Surrogate-model predictions

ML-estimated HSE06 run on 3C-SiC (space group F-43m), Cl_Si substitution next to an extra, interstitial oxygen atom (remark: shallow levels aren't counted) finished: +3/+2 level below the conduction band minimum = 1.6 eV